Ga2GeS in I-42d by ML-r2SCAN meta-GGA => conduction-band polaron binding energy 4 meV
ScYTeO6 in P-31c by ML-r2SCAN meta-GGA => conduction-band polaron binding energy 216 meV
Nd3WO6(AlO3) in P63, no. 173 by ML-r2SCAN meta-GGA => conduction-band polaron binding energy 326 meV
strontium magnesium tungsten oxide (Sr3MgW3O13) in I41/amd, no. 141 by ML-r2SCAN meta-GGA => conduction-band polaron binding energy 261 meV
BaGeSe2 in Pmc21, no. 26 by ML-r2SCAN+rVV10 and r2SCAN => conduction-band polaron binding energy 23 meV
barium indium selenide (BaIn2Se4) in Cc, no. 9 by ML-r2SCAN+rVV10 and r2SCAN => conduction-band polaron binding energy 18 meV
thallium silver sulfide (TlAg3S2) in Pbcn, no. 60 by ML-r2SCAN meta-GGA => conduction-band polaron binding energy 17 meV
Sm2Ba2GeO7 in P-421m, no. 113 by ML-r2SCAN meta-GGA => conduction-band polaron binding energy 129 meV
cadmium zinc sulfide (Cd3ZnS4) in Pmn21, no. 31 by ML-r2SCAN meta-GGA => conduction-band polaron binding energy 20 meV
hafnium titanium palladium antimonide (Hf2TiPd4Sb4) in I-42m, no. 121 by ML-r2SCAN meta-GGA => conduction-band polaron binding energy 3 meV
K8GeSb4 in Fd-3m, no. 227 by ML-r2SCAN+rVV10 and r2SCAN => conduction-band polaron binding energy 11 meV
LiSn3SbN6 in P63/mmc, no. 194 by ML-r2SCAN meta-GGA => conduction-band polaron binding energy 41 meV
NaAl2P2Pb3O8F4 in P-3m1, no. 164 by ML-r2SCAN meta-GGA => conduction-band polaron binding energy 197 meV
P2SeS2 in Fd-3, no. 203 by ML-r2SCAN+rVV10 and r2SCAN => conduction-band polaron binding energy 9 meV
lanthanum niobium oxide (La3NbO7) in I-4c2, no. 120 by ML-r2SCAN meta-GGA => conduction-band polaron binding energy 295 meV
cesium platinum selenide (Cs2PtSe2) in Immm, no. 71 by ML-r2SCAN+rVV10 and r2SCAN => conduction-band polaron binding energy 31 meV
BiGeSbO6 in P312, no. 149 by ML-r2SCAN meta-GGA => conduction-band polaron binding energy 110 meV
PbLaAgSe2S in Cmcm, no. 63 by ML-r2SCAN meta-GGA => conduction-band polaron binding energy 41 meV
sodium lithium yttrium oxide (NaLiY2O4) in P63, no. 173 by ML-r2SCAN meta-GGA => conduction-band polaron binding energy 197 meV
CaZnTeSe in R3m, no. 160 by ML-r2SCAN+rVV10 and r2SCAN => conduction-band polaron binding energy 21 meV
KLi2P in Pmmn by ML-r2SCAN meta-GGA => conduction-band polaron binding energy 38 meV
samarium aluminum oxide (Sm3Al5O12) in Ia-3d, no. 230 by ML-r2SCAN meta-GGA => conduction-band polaron binding energy 209 meV
Ga2SiS in I-42d, no. 122 by ML-r2SCAN+rVV10 and r2SCAN => conduction-band polaron binding energy 11 meV
Bi4S3Se3 in R3m, no. 160 by ML-r2SCAN+rVV10 and r2SCAN => conduction-band polaron binding energy 17 meV